crystal	space group	case	functional	remark	result
amorphous SiO2/HfO2 with an oxide layer of Ge, at 10.9×10¹⁴ cations/cm²	-	-	ML-r2SCAN meta-GGA	a learned potential made the glass; this method failed a lab check; the HfO2 is largely crystalline	V_t shift -0.060 V
ErMg(110)/GaBO₃(101̄4) contact	-	-	ML-r2SCAN+rVV10 with HSE06 band edges	this method failed a lab check; 4f levels left out	Schottky barrier height for electrons 1.27 eV
tetragonal Y₂NiCd₈	P4/mmm, tetragonal	-	ML-r2SCAN meta-GGA	-	bulk modulus 67 GPa
(112)-oriented tetragonal LaAs₂B₂C surface	I4/mmm, tetragonal	-	ML-RPBE	-	H adsorption energy (RPBE) -0.38 eV
tetragonal La₄Zr₃Ti₇O₂₆	I4̄2m, tetragonal	-	ML-r2SCAN, quasi-harmonic to first order	-	direction-averaged linear expansion coefficient α_L(300 K) computed with the r2SCAN functional 8.4 ×10⁻⁶ K⁻¹
junction between NaNbO₃ and BaₓSr₁₋ₓZrO₃ (x = 0.5), coherently strained to (001)-oriented SrHf₀.₇₅Ti₀.₂₅O₃	-	-	an ML model of a dielectric-dependent hybrid with spin–orbit coupling	this method failed a lab check	CBO (Ba₀.₅Sr₀.₅ZrO₃ − NaNbO₃) 1.93 eV
Pb2GeO6	P-1	-	ML-r2SCAN meta-GGA	-	predicted band gap 0.35 eV
Fm-3m TiC(100) on P4/nmm SmSF(001)	-	-	ML-r2SCAN+rVV10 with HSE06 band edges	this method failed a lab check; 4f levels left out	Schottky barrier height for electrons 0.09 eV
orthorhombic Sr₂SnO₄	Pbam, orthorhombic	-	ML-r2SCAN meta-GGA	-	average linear thermal expansivity at T = 300 K 10.0 ×10⁻⁶ K⁻¹
cubic Ba₂IrAsO₆	Fm3̄m, cubic	-	ML-HSE06 hybrid DFT	-	ion-clamped dielectric constant 5.89
orthorhombic SbRuOs	Ama2, orthorhombic	-	ML-r2SCAN meta-GGA	-	G 87 GPa
hexagonal MoS₂	P6₃/mmc, hexagonal	nitrogen incorporated on the sulfur sublattice (N_S)	an ML model of the study of a defect (r2SCAN+rVV10, against HSE06's band edges)	further charges may be stable	mid-gap defect formation energy in the most favourable chemical-potential limit 1.11 eV
triclinic C₉H₇O₅	P1̄, triclinic	-	ML-r2SCAN+rVV10	-	conduction-band effective mass 5.0 m_e
P63/mmc La(0001) on P-3m1 SnS2(0001)	-	-	ML-r2SCAN+rVV10	this method failed a lab check	interface separation energy 3.97 J m⁻²
(100)-oriented tetragonal Dy₂Zn₂SiO₇ surface	P4̄2₁m, tetragonal	from the bulk band edges	ML-HSE06 hybrid DFT	4f levels left out	E_vac − E_VBM 7.18 eV
orthorhombic InGaAlSb₃	Imm2, orthorhombic	vacancy on the antimony sublattice (V_Sb), in the growth that favours it most	ML-r2SCAN+rVV10 with HSE06 band edges	further charges may be stable	midgap formation energy 2.04 eV